formula, space group, case, functional, remark, result
rhombohedral SrTh(BO3)2, "R-3, rhombohedral", -, ML-r²SCAN, -, bulk modulus B0 104 GPa
orthorhombic Na3PS4, "Pnma, orthorhombic", -, ML-r²SCAN, -, "average LTC at 300 K excluding isotope scattering, from r2SCAN Boltzmann transport calculations 0.65 W/(m K)"
rhombohedral MoB2(01-12)/cubic GaAs(100) interface, -, -, ML-r2SCAN+rVV10 with HSE06 band edges, this method failed a lab check, n-type Schottky barrier 0.95 eV
orthorhombic AgCuAsO4, "Pnma, orthorhombic", -, ML-r2SCAN+U, -, heat of formation -1.01 eV atom⁻¹
tetragonal Sr6Hf5S16, "I4/mmm, tetragonal", "(001) face, from the bulk band edges", ML-HSE06, -, ionization potential 5.02 eV
tetragonal NaSO3, "P4/mbm, tetragonal", -, ML-r²SCAN, -, heat of formation -1.63 eV atom⁻¹
rhombohedral LaSrPdSi, "R3m, rhombohedral", -, ML-r2SCAN+rVV10, -, bulk modulus B0 33.4 GPa
monoclinic NdMoBO6, "P2_1/c, monoclinic", (100) face, ML-r²SCAN, 4f levels left out, ionization potential 8.14 eV
As32Ge23Se33Te12 glass, -, -, ML-r2SCAN+rVV10, a learned potential made the glass, energy of formation from the elements -0.03 eV atom⁻¹
orthorhombic Mg3Si2SnF18, "Pnma, orthorhombic", point defect V_Si, ML-HSE06, further charges may be stable, transition level ε(0/-1) measured from the VBM 3.63 eV
tetragonal Sr2ScPd7P3, "I-4m2, tetragonal", -, ML-r²SCAN, -, plasma frequency 3.01 eV
monoclinic HfZr3Cu4Sb4, "Pm, monoclinic", -, ML-r²SCAN, -, predicted band-gap energy 0.00 eV